Estimated by a model fitted to DFT

With estimated HSE, we obtain for La on Al's site next to Li on Al's site in wurtzite AlN [P63mc] (remark: shallow levels aren't counted) a transition level ε(2+/+) measured from the VBM of 0.07 eV.
With surrogate HSE, we obtain for Mo on Ga's site next to Ta on Ga's site in beta-Ga2O3 [C2/m] (remark: shallow levels aren't counted) a transition level ε(4+/3+) measured from the VBM of 1.36 eV.
With estimated HSE, we obtain for B replacing Hf complexed with Ta replacing Hf in o-hafnium oxide [Pca2₁] (remark: shallow levels aren't counted) a transition level ε(4-/5-) measured from the VBM of 5.58 eV.